Approximate values from a learned model.

We ran ML-HSE06+SOC on Al0.375Ga0.625As/Al0.3125Ga0.6875As0.5625P0.4375 on InP(001) (remark: this method failed a lab check) and found that its electron barrier from the first layer into the second is 0.0 eV.